Surrogate-model predictions

Compound, Method, Remark, Result
rhombohedral PtCoO2(0001) grown on cubic HoAs(100), ML-estimated r2SCAN+rVV10, -, ideal work of separation (W_sep) 3.81 J m⁻²
hexagonal Ti(10-10) grown on tetragonal BaHI(001), ML-estimated r2SCAN+rVV10, this method failed a lab check: work of separation, ideal work of separation (W_sep) 0.84 J m⁻²
P4/mmm TiAl(001) on I-42d SiO2(001), ML-estimated r2SCAN+rVV10, this method failed a lab check: work of separation, ideal work of separation (W_sep) 2.96 J m⁻²
Ca(111) deposited on NaTaO3(010), ML-estimated r2SCAN+rVV10, this method failed a lab check: a work of adhesion's change between two substrates, separation work 1.07 J m⁻²
Cu(001) deposited on NiGe(011), ML-estimated r2SCAN+rVV10, "this method has passed no lab check, and failed one on pairs that react", separation work 2.6 J m⁻²
tetragonal Ni2B(101) grown on tetragonal V3B2(110), ML-estimated r2SCAN+rVV10, -, ideal work of separation (W_sep) 5.17 J m⁻²
W(100) (Im-3m) grown on orthorhombic ScGe2(021), ML-estimated r2SCAN+rVV10, -, ideal work of separation (W_sep) 4.21 J m⁻²
rhombohedral NaScO2(0001) grown on 4H SiC(0001)A, ML-estimated r2SCAN+rVV10, -, ideal work of separation (W_sep) 1.06 J m⁻²
cubic TmMg(110) grown on cubic ThP(100), ML-estimated r2SCAN+rVV10, -, ideal work of separation (W_sep) 1.77 J m⁻²
cubic K2SnCl6(100) grown on cubic Cs2SnCl6(100), ML-estimated r2SCAN+rVV10, -, ideal work of separation (W_sep) 0.23 J m⁻²
I-4 ZnIn2Se4(001) on Pnma CaSnO3(010), ML-estimated r2SCAN+rVV10, -, ideal work of separation (W_sep) 1.21 J m⁻²
trigonal Co2AlSi2(0001) grown on rhombohedral As(0001), ML-estimated r2SCAN+rVV10, -, ideal work of separation (W_sep) 0.78 J m⁻²